Crystal, Space group, System, Functional, Remark, Result
Bi5Ag15Te12I8, "P-1, no. 2", (001)-oriented surface, ML-r2SCAN+rVV10, -, surface energy 0.22 J/m²
SFe4P2, "Cmm2, no. 35", -, ML-r2SCAN, -, plasma frequency 1.28 eV
FeLiH3, "Pm-3m, no. 221", -, ML-r2SCAN, -, hole mass 6.3 m_e
Mg7SrRa4O12, "Cm, no. 8", -, ML-r2SCAN, -, energy of formation -2.73 eV per atom
MnAgKO2, "I-4m2, no. 119", -, ML-HSE06, -, estimated band gap 1.90 eV
amorphous Al2O3-ZrO2-HfO2 (molar ratio 34.2:53.7:12.1), -, -, ML-r2SCAN with HSE06's shift, a learned potential made the glass; this method failed a lab check, estimated Tauc gap 5.42 eV
AlPt2Pd3, "Cmmm, no. 65", (010)-oriented surface, ML-PBEsol, -, surface energy 1.86 J/m²
C5A3 (pentacalcium trialuminate), -, "Ca_Al, in the growth that favours it most", ML-r2SCAN with HSE06 band edges, further charges may be stable, formation energy with Fermi level in mid gap 1.79 eV
amorphous Zr58Si25Sr17 oxide, -, -, ML-r2SCAN+rVV10, a learned potential made the glass, formation energy -3.45 eV/atom
amorphous W59La41 oxide, -, -, ML-r2SCAN with HSE06's shift, a learned potential made the glass; this method failed a lab check, estimated Tauc gap 4.42 eV
SnO monolayer/Pt(110) interface, -, -, ML-r2SCAN+rVV10, -, unrelaxed work of separation 2.98 J/m²
NaYMgWO6, Pc, -, ML-r2SCAN, without LO-TO splitting, top optical phonon 842 cm⁻¹